A fitted model's guesses for possibly hypothetical materials (not first-principles results)

Within ML-r²SCAN, a neutral S vacancy in Ag7Se2S2 in Cm (S-rich) is found to have an energy of formation of 0.80 eV.